Estimates from a network trained on simulations for known or invented materials

We ran ML-r2SCAN+rVV10 on triclinic K2Mn2Te3Pd2S3(110) surface (No. 1) and found that its work function Φ is 4.41 eV.